These calculated values have been blurred a little, so none is exact

[approximate HSE06] monoclinic HfO2 (P21/c), C on O's site next to C on O's site (remark: a level of C_O–C_O may be missing): donor level (+1/0) above Ev = 3.36 eV